- Cr2LuNaO8 (space group I-4m2): ML-r2SCAN hole density-of-states effective mass 7.5 m_0